# Values estimated by a neural network for possibly hypothetical materials (not calculations)

[ML-r2SCAN+SOC] C15H8Cl5NO [P-1, No. 2]: spin splitting of the conduction band = 0.0 meV
[ML-r2SCAN shifted to the HSE06 gap] Ag2IrH2F8 [P21/c, No. 14]: α_dir(589 nm) = 7.3 per μm
[ML-DFT-r2SCAN] TiNb3Al3Pd4 [P4/mmm, No. 123]: real permittivity ε′ at 633 nm = -5.4
[ML-DFT-r2SCAN] BaLaZn4 [Immm, No. 71]: σ_abs/V for a small spherical nanoparticle in water at λ = 700–1350 nm = 5.16 μm²/μm³
[ML-HSE06+SOC] interface of In0.8125Ga0.1875P with In0.8125Al0.1875As0.3125Sb0.6875, coherently strained to (001)-oriented GaAs0.1875Sb0.8125: estimated band gap of In0.8125Ga0.1875P = 1.02 eV
[ML-DFT-r2SCAN] Ga6Rh2Ag [P-3m1, No. 164]: interband part of Im ε(ω) at a photon energy of 1.25 eV = 25.1
[ML-DFT-r2SCAN] Be4Al6InGaCo8 [Cm, No. 8]: real permittivity ε′ at 633 nm = 1.2
[ML-r2SCAN+U] Na2NiTi4O4(VO4)4 [P-1, No. 2]: energy of the lowest non-ferromagnetic order relative to the ferromagnetic state = 0 meV per magnetic atom
[ML-r2SCAN+rVV10 with HSE06 band edges] CsTlSe2 [C2/c, No. 15], barium at the cesium position (remark: further charges may be stable): (0/1−) thermodynamic transition level below the conduction band edge = 0.28 eV
[ML-DFT-r2SCAN] W24N47Cl [P1], at 300 K: median τph (heat carriers) = 15.4 ps
[ML-r2SCAN+U] Zn3Sb4O6F6 [R3, No. 146]: hole DOS mass mdh = 6.6 m0
[ML-DFT-r2SCAN] W2Pt5 [R-3m, No. 166]: Young's modulus = 263 GPa
[ML-DFT-r2SCAN] Ti3O4Cl [Cmcm, No. 63], neutral chlorine vacancy: change in net spin moment caused by a single vacancy = 0.795 μ_B
[ML-DFT-r2SCAN] Ni6GaSb [P4/mmm, No. 123]: maximum Drude plasma frequency = 2.06 eV
[ML-DFT-r2SCAN] Cu2Ni4Al [Cmmm, No. 65]: interband part of Im ε(ω) at a photon energy of 1.5 eV = 27.4
[ML-DFT-r2SCAN] NiPdGa2 [P21]: plasmonic figure of merit −ε′/ε″ at 633 nm = 0.02
[ML-DFT-r2SCAN] Ca2LiScSe4 [P2/m, No. 10]: Debye temperature θD = 341 K
[ML-DFT-r2SCAN] Ti4GeAs3 [P-3m1, No. 164]: density of states at the Fermi energy = 0.518 per eV per atom
[ML-r2SCAN+U] Mg2Ti2CoSeO9 [P-1]: θCW = -4 K
[ML-r2SCAN+rVV10] BaPbVS4 [P21/m, No. 11]: average phonon frequency = 179 cm⁻¹
[ML-r2SCAN+rVV10] Al2SnS [I-42d, No. 122]: universal anisotropy index A^U = 0.99
[ML-DFT-r2SCAN] La2RhLi3 [R-3m, No. 166]: elastic tensor component C11 = 53 GPa
[ML-DFT-r2SCAN] CoTi3S6 [P-31c, No. 163]: speed of longitudinal sound waves = 6.07 km/s
[ML-DFT-r2SCAN] Sc2RhPd [Fm-3m, No. 225]: interband part of Im ε(ω) at a photon energy of 1.5 eV = 9.7